Surrogate-model predictions

At the estimated DFT-HSE06 level, a defect pair of O replacing Se and Cu replacing W in 2H-Se₂W shows a binding energy E_b (Fermi energy at the valence band edge, isolated defects minus complex) of 0.26 eV.

At the ML-DFT-HSE06 level, a defect pair of Si replacing N and Fe replacing Ga in wurtzite GaN shows a binding energy E_b ((Fe_Ga–Si_N)¹⁻ from Fe_Ga⁰ + Si_N¹⁻, isolated defects minus complex) of 0.37 eV.

At the estimated DFT-HSE06 level, a defect pair of Ni in an interstitial position and Li in an interstitial position in beta-Ga₂O₃ (remark: shallow levels aren't counted) shows an ε(3+/2+) − E_v of 2.15 eV.

According to ML-predicted DFT-HSE06, a defect pair of Cu in an interstitial position and N replacing Si in 3C-CSi has a binding energy E_b ((N_Si–Cuᵢ)²⁺ from N_Si¹⁺ + Cuᵢ¹⁺, isolated defects minus complex) of 0.12 eV.